Properties predicted by machine learning for materials that may not exist (not simulated directly):

Formula & Space group & System & Functional & Remark & Result \\
\hline
Zn$_2$GeSiP$_4$ & I$\bar{4}$ & $\mathrm{Al_{Si}}$ & ML-r²SCAN with HSE06 band edges & further charges may be stable & transition level above valence band (0/-1) 0.03 eV \\
Mn$_5$Pt & Cmmm & (0 1 0) face & ML-r2SCAN meta-GGA & - & surface energy 1.80 J/m2 \\
glassy SiO$_2$–HfO$_2$ (95 mol% SiO$_2$, 5 mol% HfO$_2$) & - & - & ML-r²SCAN+rVV10 & a learned potential made the glass & Young's modulus 69 GPa \\
Zn0.1875Cd0.8125Se/AlAs on Zn0.03Cd0.97S(001) & - & - & ML-HSE06 + spin-orbit coupling & this method failed a lab check & hole barrier from the first layer into the second -0.45 eV \\
V$_2$B$_3$/SiGe(110) metal-semiconductor junction & - & - & ML-r2SCAN meta-GGA & - & interface energy 1.59 J/m² \\
amorphous Si79Ti13Al8 oxide & - & - & ML-HSE06 hybrid DFT & a learned potential made the glass & estimated gap with tail states 4.86 eV \\
Sr$_2$Ca$_{11}$Ti$_2$Cu$_2$O$_{19}$ & I4/mmm & - & ML-r2SCAN meta-GGA & - & mean electron mass 2.23 m_e \\
amorphous Si66P28C6 & - & - & ML-r2SCAN meta-GGA & a learned potential made the glass; the modulus is about 15% above a fully relaxed glass's & Young's modulus 89 GPa \\
HfSnS$_3$ & Pnma & $\mathrm{Nb_{Hf}}$ & ML-DD-RSH-CAM & further charges may be stable & transition level above valence band (+1/0) 0.73 eV \\
glassy (Ta$_2$O$_5$)$_{0.389}$(SiO$_2$)$_{0.611}$ & - & - & ML-r2SCAN meta-GGA & a learned potential made the glass & estimated gap with tail states 3.92 eV \\
YPt2 on InAs(001) & - & - & ML-r²SCAN with HSE06 band edges & this method failed a lab check & electron barrier -0.56 eV \\
F$\bar{4}$3m boron phosphide (111)B/R3m indium monoselenide (0001) & - & - & ML-r²SCAN+rVV10 with HSE06 band edges & - & valence offset (film less substrate) 0.03 eV \\
glassy Si$_{0.95}$Ba$_{0.05}$O$_{0.82}$N$_{0.75}$ & - & - & ML-r2SCAN meta-GGA & a learned potential made the glass & static dielectric constant 6.71 \\
glassy Ge$_{34}$Si$_{13}$Se$_{53}$ (at.%) & - & - & ML-r²SCAN+D3 & a learned potential made the glass & formation energy -0.19 eV/atom \\
Ba$_x$Ca$_{1-x}$TiO$_3$ (x = 0.5)/potassium tantalate heterojunction, (001) orientation, at the in-plane lattice constant of YLuO$_3$ & - & - & an ML model of a dielectric-dependent hybrid + spin-orbit coupling & this method failed a lab check & hole barrier from the first layer into the second 0.28 eV \\
R$\bar{3}$m HgIn(11$\bar{2}$0)/I$\bar{4}$2d copper aluminum ditelluride (110) interface & - & - & ML-r²SCAN+rVV10 with HSE06 band edges & this method failed a lab check & electron barrier 1.43 eV \\